1. SrSb3(PO4)3 (space group Imma): ML-r2SCAN+U vibrational free energy (200 K) 67.6 meV/atom
2. tetragonal ordered ZnSe₀.₅S₀.₅ (space group P4̄m2): ML-r2SCAN+rVV10 vibrational free energy (200 K) 11.5 meV/atom